Task: estimate the ML-r2SCAN meta-GGA result for HfGe deposited on InGaP$_{2}$(110).
Answer: γ$_{int}$ 0.44 J/m²